Estimated by a model fitted to DFT

formula & theory & remark & work of separation [J/m^2] \\
\hline
Fm-3m Pt(111) on P42/mnm CrO2(110) & ML-predicted r2SCAN+rVV10 & - & 1.55 \\
Fm-3m ThSe(100) on I-42m Cu2CdSnTe4(001) & ML-predicted r2SCAN+rVV10 & this method failed a lab check: work of separation & 1.19 \\
P6/mmm YGa2(11-20) on R-3m Ge4As2Te7(0001) & ML-predicted r2SCAN+rVV10 & this method failed a lab check: work of separation & 0.97 \\
columbite MgNb₂O₆(100) deposited on c-BN(110) & ML-predicted r2SCAN+rVV10 & - & 0.65 \\
cubic PtAl(111) deposited on hexagonal Ru(0001) & ML-predicted r2SCAN+rVV10 & - & 3.89 \\
P63/mmc Tl(10-10) on Ibam SiS2(110) & ML-predicted r2SCAN+rVV10 & this method failed a lab check: work of separation & 0.26 \\
monoclinic Ir₄Si₅(001) deposited on tetragonal ZrSiS(001) & ML-predicted r2SCAN+rVV10 & - & 1.09 \\
cubic MgAg(110) deposited on hexagonal BN(0001) & ML-predicted r2SCAN+rVV10 & this method failed a lab check: work of separation & 0.33 \\
I-4 Ni3P(100) on F-43m CdSe(100) & ML-predicted r2SCAN+rVV10 & this method failed a lab check: work of separation & 1.86 \\
cubic CdTe(100) deposited on rutile CoF₂(110) & ML-predicted r2SCAN+rVV10 & - & 0.49 \\
Fd-3m YNi2(100) on I41md NbAs(001) & ML-predicted r2SCAN+rVV10 & - & 4.1 \\
tetragonal MnPd(001) deposited on cubic BaS(100) & ML-predicted r2SCAN+rVV10 & this method failed a lab check: work of separation & 1.01 \\
Pa-3 PdSb2(111) on I4/mcm CoSn2(110) & ML-predicted r2SCAN+rVV10 & - & 2.21 \\
cubic ThN(100) deposited on hexagonal V₂AlC(0001) & ML-predicted r2SCAN+rVV10 & - & 2.75 \\
tetragonal Zr₃Te(110) deposited on orthorhombic Pd₂B(101) & ML-predicted r2SCAN+rVV10 & - & 4.28 \\
rhombohedral HgIn(101̄4) deposited on tetragonal Cu₂CdSiTe₄(103) & ML-predicted r2SCAN+rVV10 & this method failed a lab check: work of separation & 0.87 \\
Pnma ZrPtGe(100) on F-43m BeTe(110) & ML-predicted r2SCAN+rVV10 & this method failed a lab check: work of separation & 1.79 \\
pyrite-type PdAs₂(111) deposited on rhombohedral ZnGeO₃(0001) & ML-predicted r2SCAN+rVV10 & this method failed a lab check: work of separation & 0.99 \\
cubic LaSb(100) deposited on cubic ErSb(100) & ML-predicted r2SCAN+rVV10 & - & 0.91 \\
Pmmn Cu3Al(100) on Pm-3m FeNi3(110) & ML-predicted r2SCAN+rVV10 & - & 3.51 \\
cubic Fe(110) deposited on wurtz-stannite Cu₂ZnSiS₄(010) & ML-predicted r2SCAN+rVV10 & this method failed a lab check: work of separation & 1.38 \\
R-3m KSmS2(10-14) on P-4m2 InGaAs2(100) [zincblende (110)] & ML-predicted r2SCAN+rVV10 & - & 0.58 \\
Pb(001) deposited on B-terminated ZrB₂(0001) & ML-predicted r2SCAN+rVV10 & this method has passed no lab check, and failed one on pairs that react & 2.14 \\
TiAl(101) deposited on Y₂SiO₅(1̄11) & ML-predicted r2SCAN+rVV10 & this method failed a lab check: a work of adhesion's change between two substrates & 1.47 \\